Estimates for ideal, clean interfaces

When P4/mmm MnIr(112) grown on Pbcn Mo$_{2}$C(010) is calculated with ML-r2SCAN+rVV10, the work of separation is 4.31 J/m2. We ran ML-r2SCAN+rVV10 on P4/mmm FePt(101) grown on P6$_{3}$/mmc Na$_{3}$Sb(10-10) (remark: this method failed a lab check: work of separation) and found that its work of separation is 1.12 J/m2. When P6$_{3}$/mmc Pt$_{2}$B(10-10) grown on Pnnm FeP$_{2}$(001) is calculated with ML-r2SCAN+rVV10 (remark: this method failed a lab check: work of separation), the work of separation is 3.1 J/m2. We ran ML-r2SCAN+rVV10 on P4/mbm Ta$_{3}$B$_{2}$(100) grown on Cmcm TaB(010) and found that its work of separation is 6.58 J/m2. When R-3c Cr$_{2}$O$_{3}$(10-11) grown on P-31m BaSb$_{2}$O$_{6}$(10-11) is calculated with ML-r2SCAN+rVV10, the work of separation is 1.14 J/m2. We ran ML-r2SCAN+rVV10 on Fm-3m Pb(111) on Fd-3m Pd13Te3(100) and found that its work of separation is 2.31 J/m2. When Ag(111) on W-ended W2B(001) (CuAl2 structure) is calculated with ML-r2SCAN+rVV10 (remark: this method has passed no lab check, and failed one on pairs that react), the work of separation is 3.35 J/m2. When Fm-3m Ag(111) grown on P4/nmm BiOF(001) is calculated with ML-r2SCAN+rVV10 (remark: this method failed a lab check: work of separation), the work of separation is 0.59 J/m2.